Surrogate-model predictions

Within ML-HSE, the complex formed by a hafnium vacancy and a tungsten substitutional on hafnium (V_Hf–W_Hf) in HfO2 (Pca21, No. 29) (remark: shallow levels aren't counted) is found to have a double donor level (2+/+) above Ev of 0.96 eV.